Approximate values from a learned model for real and hypothetical materials (not calculations):

Within ML-r2SCAN+rVV10, bilayer GeTe2 (remark: this method failed a lab check) is found to have a work of separation of 0.334 J/m².
Within ML-HSE06, Sc2WO4(TeO3)2 [P21/c] is found to have an estimated energy band gap of 4.51 eV.